Neural-network predictions for known or invented materials (not first-principles results)

compound; symmetry; case; theory; remark; result
amorphous Nd0.8Ti0.2O1.6 on 4H-SiC; -; -; ML-r2SCAN with hybrid band edges; "a learned potential made the glass; this method failed a lab check; 4f levels left out"; conduction-band offset (Nd₀.₈Ti₀.₂O₁.₆ minus 4H-SiC) 0.08 eV
Si₀.₁₅₆₂₅Ge₀.₈₄₃₇₅/Si₀.₅Ge₀.₅ heterostructure on a (001) Si₀.₅₉Ge₀.₄₁ substrate; -; -; ML-HSE06 + spin-orbit coupling; this method failed a lab check; valence-band offset (Si₀.₁₅₆₂₅Ge₀.₈₄₃₇₅ minus Si₀.₅Ge₀.₅) 0.38 eV
Ca₂PdH₅; I4mm; -; ML-r2SCAN+rVV10; -; shear elastic modulus 32.9 GPa
LaMg₃Bi₃; R-3; Mg-site Li (LiMg); ML-HSE06; further charges may be stable; acceptor level (0/−) above Ev 0.00 eV
Ag; Fm-3m; dilute Al solute; ML-r2SCAN; -; dissolution energy from the elemental solute -0.16 eV
Ac2ZnPtO6; P21/c; O vacancy; ML-DD-RSH-CAM; further charges may be stable; donor level (+/0) above Ev 1.66 eV
Si₂MgGa; R-3m; -; ML-r2SCAN; -; ΔEf 0.06 eV atom⁻¹
Pm-3n Co(110) on Fm-3m KBr(100); -; -; ML-r2SCAN+rVV10; this method failed a lab check; work of separation 0.56 J/m^2